Surrogate-model predictions

α-gallium nitride, oxygen–gallium complex (O(N)–Ga(i)) by ML-predicted HSE06 → pair binding energy ((O(N)–Ga(i))⁺⁴ from O(N)⁺¹ + Ga(i)⁺³, positive = bound) -1.9 eV
monoclinic gallium oxide, zirconium–sodium complex (Zr(Ga)–Na(i)) by ML-estimated HSE06 → pair binding energy ((Zr(Ga)–Na(i))⁺² from Zr(Ga)⁺¹ + Na(i)⁺¹, positive = bound) -0.34 eV
2H-tungsten disulfide, niobium–tungsten complex (Nb(W)–W(i)) by ML-predicted HSE06 → pair binding energy ((Nb(W)–W(i))⁰ from Nb(W)⁻¹ + W(i)⁺¹, positive = bound) 0.84 eV
diamond (carbon), niobium–hydrogen complex (Nb(C)–H(i)) by ML-predicted HSE06 → pair binding energy (Fermi energy at the valence band edge, positive = bound) 0.05 eV
hexagonal boron nitride, nitrogen–zirconium complex (N(B)–Zr(B)) by ML-predicted HSE06 → pair binding energy (neutral pair from neutral constituents, positive = bound) 1.82 eV
4H-silicon carbide, tellurium–manganese complex (Te(Si)–Mn(i)) by surrogate HSE06 → pair binding energy ((Te(Si)–Mn(i))⁰ from Te(Si)⁰ + Mn(i)⁰, positive = bound) 0.81 eV
CuAu-I ordered In0.5Ga0.5As, nitrogen–sodium complex (N(As)–Na(In)), atomically ordered alloy by ML-predicted HSE06 → pair binding energy (neutral pair from neutral constituents, positive = bound) 0.7 eV
zincite (zinc oxide), indium–strontium complex (In(Zn)–Sr(Zn)) by ML-HSE06 → pair binding energy ((In(Zn)–Sr(Zn))⁺¹ from In(Zn)⁺¹ + Sr(Zn)⁰, positive = bound) -0.03 eV
zinc-blende GaP (space group F-43m), Br on P's site next to Y on Ga's site by ML-predicted HSE06 → pair binding energy ((Br(P)–Y(Ga))⁺¹ from Br(P)⁺¹ + Y(Ga)⁰, positive = bound) 0.29 eV
α-alumina, calcium–scandium complex (Ca(Al)–Sc(Al)) by estimated HSE06 → pair binding energy ((Ca(Al)–Sc(Al))⁰ from Ca(Al)⁰ + Sc(Al)⁰, positive = bound) 0.27 eV
α-tin monoxide, carbon–nitrogen complex (C(Sn)–N(O)) by ML-estimated HSE06 → pair binding energy ((C(Sn)–N(O))⁺¹ from C(Sn)⁺² + N(O)⁻¹, positive = bound) 1.19 eV
hexagonal La2O3 (space group P-3m1), B on La's site next to Te on O's site by ML-HSE06 → pair binding energy ((B(La)–Te(O))⁺⁸ from B(La)⁺² + Te(O)⁺⁶, positive = bound) 2.47 eV